Compound & Symmetry & System & Theory & Median lifetime of heat-carrying phonons [ps] \\
\hline
PdSe$_{2}$O$_{5}$ & C2/c, no. 15 & at 300 K & ML-r2SCAN+rVV10 & 11.1 \\